These calculated values have been blurred a little, so none is exact.

Within the approximate r2SCAN approximation, the interface segregation energy with respect to a bulk-like site in In₀.₅Al₀.₅As for substitutional Be on the Al or In site at the In₀.₅Al₀.₅As/InP(001) heterointerface (1.43×10¹⁴ per cm²) takes the value about -0.06 eV.
This section concerns substitutional N on the As site at the In₀.₂₅Ga₀.₇₅As/GaAs(001) interface (0.78×10¹⁴ per cm²), whose interface segregation energy with respect to a bulk-like site in GaAs in approximate r2SCAN is about -0.2 eV.
When Na as an interstitial at the interface of Ge on Si(111) (1.95×10¹⁴ per cm²) is treated with approximate r2SCAN, the impurity energy at the interface relative to the Si interior is about -0.24 eV.
For substitutional Te on the As site at the AlAs/GaAs(001) interface (1.56×10¹⁴ per cm²), the approximate r2SCAN interface segregation energy with respect to a bulk-like site in AlAs is about -0.1 eV.
Approximate HSE06 | Se in place of As at the interface of In0.5Al0.5As on In0.5Ga0.5As(001) (1.44×10¹⁴ per cm²) | interface segregation energy with respect to a bulk-like site in In₀.₅Al₀.₅As | about -0.12 eV
Applied to substitutional Mn on the Al or In site at the In₀.₅Al₀.₅As/InP(001) heterointerface (1.43×10¹⁴ per cm²), approximate HSE06 gives the interface segregation energy with respect to a bulk-like site in In₀.₅Al₀.₅As as 0.07 eV.
The entry for Li as an interstitial at the interface of GaAs on Ge(001) (1.55×10¹⁴ per cm²) records the approximate HSE06 interface segregation energy with respect to a bulk-like site in GaAs as about -0.27 eV.
Q: What is the approximate r2SCAN impurity energy at the interface relative to the Si interior for B replacing Ge or Si at the interface between Si₀.₅Ge₀.₅ and the Si(110) substrate (1.19×10¹⁴ per cm²) (remark: the alloy is an ordered stand-in)? A: about -0.2 eV.
Result for B replacing Ge or Si at the interface between Si₀.₇₅Ge₀.₂₅ and the Si(110) substrate (0.6×10¹⁴ per cm²) (remark: the alloy is an ordered stand-in), approximate r2SCAN level, impurity energy at the interface relative to the Si interior: about -0.2 eV.
Property: interface segregation energy with respect to a bulk-like site in GaAs; system: substitutional Bi on the As site at the AlAs/GaAs(001) interface (0.78×10¹⁴ per cm²); approximate r2SCAN value: 0.04 eV.
For the Cu interstitial at the interface between Ge and the Si(111) substrate (1.95×10¹⁴ per cm²) (remark: another sort of site lies lower), the approximate r2SCAN impurity energy at the interface relative to the Si interior is 0.0 eV.
